- Bi2As2O5S in P-1: ML-r²SCAN+D4 ε(0) 23.5
- MgCd7Te8 in F-43m: ML-r²SCAN and r²SCAN+rVV10 ε(0) 9.9
- Rb3HPd2Cl6 in P4/nmm: ML-r²SCAN and r²SCAN+rVV10 ε(0) 5.44
- LiNiBO3 in C2/c: ML-r²SCAN+U and HSE06 ε(0) 7.0